hexagonal beryllium oxide (10-10)/monoclinic tantalum diarsenide (100) was studied in ML-r2SCAN+rVV10 (remark: this method failed a lab check), where its separation work equals 0.76 J m⁻².

hexagonal NbAu₂ (10-11)/cubic indium phosphide (110), coincidence cell 2 was studied in ML-r2SCAN+rVV10 (remark: this method failed a lab check), where its separation work equals 1.83 J m⁻².

Within ML-r2SCAN+rVV10, cubic niobium carbide (100)/monoclinic niobium pentoxide (001) (remark: this method failed a lab check) is found to have a separation work of 1.09 J m⁻².

orthorhombic RuAl₂ (101)/arsenic triselenide (100) [C2/m] was studied in ML-r2SCAN+rVV10 (remark: this method failed a lab check), where its separation work equals 1.34 J m⁻².

trigonal praseodymium oxysulfide (0001)/monoclinic Ag₂GeS₃ (001) was studied in ML-r2SCAN+rVV10 (remark: this method failed a lab check), where its separation work equals 0.53 J m⁻².

Within ML-r2SCAN+rVV10, P42/mnm IrO2(100) on P-3m1 Tm2O2S(0001) (remark: this method failed a lab check) is found to have a separation work of 2.07 J m⁻².

rhombohedral Ba₃Nb₂O₈ (0001)/monoclinic CuAl (001) was studied in ML-r2SCAN+rVV10 (remark: this method failed a lab check), where its separation work equals 1.22 J m⁻².

Within ML-r2SCAN+rVV10, cubic zirconium nitride (100)/orthorhombic palladium disulfide (001), coincidence cell 2 (remark: this method failed a lab check) is found to have a separation work of 1.53 J m⁻².

cubic HfIr₃ (110)/tin selenide (100) [Pnma] was studied in ML-r2SCAN+rVV10 (remark: this method failed a lab check), where its separation work equals 2.60 J m⁻².

Within ML-r2SCAN+rVV10, orthorhombic yttrium monosilicide (001)/orthorhombic LaAsTe (100) (remark: this method failed a lab check) is found to have a separation work of 1.06 J m⁻².

Within ML-r2SCAN+rVV10, tetragonal copper aluminum disulfide (101)/cubic Ca₃SnO (100) (remark: this method failed a lab check) is found to have a separation work of 1.22 J m⁻².

Within ML-r2SCAN+rVV10, cubic cobalt monosilicide (100)/hexagonal Ti₂AlC (0001) (remark: this method failed a lab check) is found to have a separation work of 4.61 J m⁻².

tetragonal HfSiS (001)/cubic SiC₂N₄ (111) was studied in ML-r2SCAN+rVV10 (remark: this method failed a lab check), where its separation work equals 0.67 J m⁻².

Within ML-r2SCAN+rVV10, Pnma GeS(100) on Fm-3m PbS(100) (remark: this method failed a lab check) is found to have a separation work of 0.44 J m⁻².

Within ML-r2SCAN+rVV10, Ia-3 Gd2O3(110) on Cmce KO(111), fit 2 (remark: this method failed a lab check) is found to have a separation work of 0.88 J m⁻².

Within ML-r2SCAN+rVV10, Pnnm OsP2(010) on P63/mmc LiO(0001) (remark: this method failed a lab check) is found to have a separation work of 0.79 J m⁻².

Within ML-r2SCAN+rVV10, cubic potassium fluoride (100)/cubic aluminum antimonide (110) (remark: this method failed a lab check) is found to have a separation work of 0.36 J m⁻².

orthorhombic AuSn₄ (010)/orthorhombic copper monotelluride (001) was studied in ML-r2SCAN+rVV10 (remark: this method failed a lab check), where its separation work equals 0.41 J m⁻².

Within ML-r2SCAN+rVV10, tetragonal Ba₂HfS₄ (001)/cubic yttrium nitride (100) (remark: this method failed a lab check) is found to have a separation work of 0.56 J m⁻².

Within ML-r2SCAN+rVV10, Fd-3m Bi2Ir2O7(111) on Fm-3m LiI(100) (remark: this method failed a lab check) is found to have a separation work of 0.88 J m⁻².

trigonal magnesium iodide (0001)/trigonal silica (10-10), coincidence cell 2 was studied in ML-r2SCAN+rVV10 (remark: this method failed a lab check), where its separation work equals 0.32 J m⁻².

Within ML-r2SCAN+rVV10, tetragonal BST50 (110) [perovskite (100)]/cubic lanthanum nitride (100) (remark: this method failed a lab check) is found to have a separation work of 2.69 J m⁻².

Within ML-r2SCAN+rVV10, monoclinic Pt₅Se₄ (001)/hexagonal AuSn (10-11) (remark: this method failed a lab check) is found to have a separation work of 1.38 J m⁻².

Within ML-r2SCAN+rVV10, hexagonal tungsten disulfide (0001)/hexagonal ruthenium (0001), coincidence cell 3 (remark: this method failed a lab check) is found to have a separation work of 1.51 J m⁻².

Within ML-r2SCAN+rVV10, rhombohedral Mo₃Te₄ (10-11)/hexagonal molybdenum disulfide (0001) (remark: this method failed a lab check) is found to have a separation work of 0.27 J m⁻².

Within ML-r2SCAN+rVV10, cubic platinum (111)/cubic dirhodium phosphide (111) (remark: this method failed a lab check) is found to have a separation work of 3.37 J m⁻².

silica (110) [I-42d]/hexagonal gallium(II) sulfide (0001) was studied in ML-r2SCAN+rVV10 (remark: this method failed a lab check), where its separation work equals 0.45 J m⁻².

tetragonal magnesium fluoride (100)/orthorhombic hafnium pentatelluride (010) was studied in ML-r2SCAN+rVV10 (remark: this method failed a lab check), where its separation work equals 0.16 J m⁻².

monoclinic hafnium triselenide (10-1)/rhombohedral alumina (11-23), coincidence cell 4 was studied in ML-r2SCAN+rVV10 (remark: this method failed a lab check), where its separation work equals 0.69 J m⁻².

P-6m2 LiPd(10-10) on P63mc MoN(10-10) was studied in ML-r2SCAN+rVV10 (remark: this method failed a lab check), where its separation work equals 2.88 J m⁻².

P-3m1 MgBe2N2(10-11) on Fddd TiGe2(111) was studied in ML-r2SCAN+rVV10 (remark: this method failed a lab check), where its separation work equals 0.62 J m⁻².

Within ML-r2SCAN+rVV10, orthorhombic titanium monosilicide (210)/tetragonal CuBSe₂ (110) (remark: this method failed a lab check) is found to have a separation work of 1.11 J m⁻².